Surrogate-model predictions

3C-SiC [F-43m], Pt at a C site beside a Fe_C substitution by ML-predicted HSE06 (remark: shallow levels aren't counted) → transition level above valence band (+2/+1) 0.88 eV
h-BN [P63/mmc], Na atom occupying a B site beside a Mg_B substitution by ML-HSE06 (remark: shallow levels aren't counted) → transition level above valence band (-2/-3) 4.31 eV
monoclinic ZrO2, Nb on Zr's site next to interstitial Cl by ML-predicted HSE06 (remark: shallow levels aren't counted) → location of ε(0/-1) above the valence band edge 3.93 eV
CuAu-I ordered InGaAs2, V_In defect and a single Na atom replacing In on neighbouring sites, an ordered alloy by ML-HSE06 (remark: shallow levels aren't counted) → (-1/-2) level measured from the valence band maximum 0.46 eV
α-quartz SiO2 [P3221], one F atom in place of a host O atom as a nearest neighbour of the Zn-on-Si substitution by ML-predicted HSE06 (remark: shallow levels aren't counted) → (-1/-3) level measured from the valence band maximum 7.64 eV
Hf0.5Zr0.5O2 in hafnia's polar orthorhombic form, with Hf and Zr in alternate (001) planes, calcium in place of one hafnium atom paired with lanthanum replacing a hafnium atom by estimated HSE06 (remark: shallow levels aren't counted) → transition level above valence band (+2/+1) 0.33 eV
α-Al2O3, extra C atom between lattice sites immediately neighbouring one F atom in place of a host O atom by ML-HSE06 (remark: shallow levels aren't counted) → ε(-1/-3) referenced to the valence band edge 7.44 eV
2H-aluminum nitride, vanadium interstitial neighboring germanium on the aluminum site by ML-HSE06 (remark: shallow levels aren't counted) → trap level E_t − E_v (−1/0) 4.7 eV
tetragonal SrTiO3, nitrogen replacing an oxygen atom beside chlorine replacing an oxygen atom by surrogate HSE06 (remark: shallow levels aren't counted) → +3/0 thermodynamic level (from VBM) 1.59 eV
monoclinic HfO2, nearest-neighbour configuration of one Mn atom in an interstitial position and Li at an interstitial site by ML-HSE06 (remark: shallow levels aren't counted) → transition level for +4/+3 relative to the VBM 1.84 eV
anatase TiO2 [I41/amd], Be atom occupying a Ti site paired with a Ti vacancy by estimated HSE06 (remark: shallow levels aren't counted) → transition level for +1/0 relative to the VBM 0.83 eV
Si-I, Mg_Si-Cr_i complex by estimated HSE06 (remark: shallow levels aren't counted) → +1/0 charge-state transition energy above the VBM 0.42 eV
bixbyite In2O3 [Ia-3], Sn on In's site next to interstitial vanadium (V, which isn't a vacancy) by ML-estimated HSE06 hybrid DFT (remark: shallow levels aren't counted) → ε(+3/+4) − Ev 1.71 eV
zinc-blende InP, nearest-neighbor pair of a missing P atom and O at a P site by ML-predicted HSE06 (remark: shallow levels aren't counted) → +2/0 charge-state transition energy above the VBM 0.74 eV
alpha-quartz GeO2, C on the O sublattice and the P_O substitutional defect side by side by surrogate HSE06 (remark: shallow levels aren't counted) → +4/+3 ionization level above the VBM 0.3 eV
2H-WS2 [P63/mmc], titanium replacing a tungsten atom paired with a Ti_W substitution by estimated HSE06 (remark: shallow levels aren't counted) → -2/-3 thermodynamic level (from VBM) 1.37 eV
sinoite (Si2N2O), 1NN complex of Ta at a site normally held by Si with C on the N sublattice by ML-predicted HSE06 (remark: shallow levels aren't counted) → position of the -1/-2 level above the VBM 5.68 eV
rock-salt MgO, substitutional As on the Mg site as a nearest neighbour of substitutional Al on the Mg site by ML-predicted HSE06 (remark: shallow levels aren't counted) → thermodynamic +2/0 level above the valence band 4.44 eV
zinc-blende ZnS, complex of Lu replacing a Zn atom and Si substituting for Zn by ML-HSE06 (remark: shallow levels aren't counted) → transition level above valence band (+3/+1) 1.87 eV
wurtzite GaN, Ca_Ga-I_N complex by ML-HSE06 (remark: shallow levels aren't counted) → +2/+1 thermodynamic level (from VBM) 0.13 eV
beta-Ga2O3, Br_O substitution next to substitutional N on the O sublattice by ML-HSE06 (remark: shallow levels aren't counted) → transition level for +1/0 relative to the VBM 1.94 eV
hexagonal La2O3, Nb on La's site next to interstitial Co by estimated HSE06 (remark: shallow levels aren't counted) → energy of the -2/-3 transition above the valence band top 5.06 eV
hafnon, HfSiO4, complex of Se at an O site and a Ni_i interstitial by ML-predicted HSE06 (remark: shallow levels aren't counted) → transition level above valence band (+2/+1) 2.67 eV
tetragonal rutile SnO2, nearest-neighbour configuration of As occupying one Sn site and Mg occupying one Sn site by surrogate HSE06 (remark: shallow levels aren't counted) → ε(0/-1) − E_V 0.96 eV